Estimated by a model fitted to DFT

Formula, Method, Remark, Work of separation [J/m²]
Cmc21 Bi2GeO5(100) on P42/nmc ZrO2(100), ML-predicted r²SCAN+rVV10, -, 1.8
bcc potassium(110) grown on pyrochlore bismuth ruthenate (110), ML-predicted r²SCAN+rVV10, -, 1.54
"cubic iron(II,III) oxide (100) grown on NaCl-type ThGe(100)", ML-predicted r²SCAN+rVV10, -, 2.05
tetragonal ditungsten boride (211) grown on fcc thorium(100), ML-predicted r²SCAN+rVV10, -, 3.71
monoclinic Pd7Se2(10-1) grown on B20 PdGa(100), ML-predicted r²SCAN+rVV10, -, 2.77
Pnma YAlO3(001) on Pnma NdGaO3(100), ML-predicted r²SCAN+rVV10, -, 3.41
Pm-3n Nb3Sn(100) on P21 HfZrO4(001) [ferroelectric hafnia (100)], ML-predicted r²SCAN+rVV10, this method failed a lab check: work of separation, 2.43
P-AuBr(001) grown on antiperovskite Sr3BiN(110), ML-predicted r²SCAN+rVV10, -, 0.87
orthorhombic BaAu2P4(001) grown on rhombohedral KNdTe2(10-14), ML-predicted r²SCAN+rVV10, -, 0.62
trigonal platinum diselenide (0001) grown on fcc gold(110), ML-predicted r²SCAN+rVV10, -, 1.05
L12 NbRh3(110) grown on tetragonal titanium diantimonide (101), ML-predicted r²SCAN+rVV10, -, 3.64
hexagonal cobalt(10-11) grown on hexagonal hafnium diboride (10-11), ML-predicted r²SCAN+rVV10, -, 3.95